Machine-learning estimates, not calculations

Au (110) [Fm3̄m]/BaS (100) [Fm3̄m] junction
functional: ML-r2SCAN+rVV10
remark: this method failed a lab check: work of separation
work per unit area to separate the interface into two free surfaces: 0.93 J m⁻²

CuGaO₂ (011̄2) [R3̄m]/BaS (100) [Fm3̄m] junction
functional: ML-r2SCAN+rVV10
work per unit area to separate the interface into two free surfaces: 0.68 J m⁻²